Crystal & Space group & Case & Theory & Direction-averaged phonon thermal conductivity of the isotopically pure crystal at room temperature from the Boltzmann transport equation with r2SCAN [W/mK] \\
\hline
CdAs$_{2}$ & No. 98 & - & ML-r2SCAN+rVV10 & 3.6 \\
In$_{2}$SeSI$_{2}$ & No. 216 & temperature: 300 & ML-r2SCAN+rVV10 & 1.06 \\